Estimates from a network trained on simulations for possibly hypothetical materials

compound  theory  remark  electron Schottky barrier [eV]
Ca₅Sb₃ contact to AlGaN₂(0001)  ML-r2SCAN with HSE06 band edges  this method failed a lab check  0.92